Sr2ZnAu2Ta4S16 (P1, no. 1) was studied in ML-r2SCAN+U, where its bulk elastic modulus equals 27.1 GPa.

Within an ML model of a dielectric-dependent hybrid + SOC, AgTaO3/SrSnO3 on KTaO3(001) (remark: this method failed a lab check) is found to have a ΔE_v (first layer relative to the second layer) of 1.19 eV.